A fitted model's guesses for real and hypothetical materials:

Task: estimate the ML-r2SCAN+rVV10 result for Ta17.1Hf8.4P2.7Zr1.8O70 glass (remark: a learned potential made the glass).
Answer: density 7.34 g/cm³

Task: estimate the ML-r2SCAN+rVV10 result for niobium-tellurium-sulfur glass (17 at.% Nb, 41 at.% Te and 42 at.% S) (remark: a learned potential made the glass).
Answer: density 4.47 g/cm³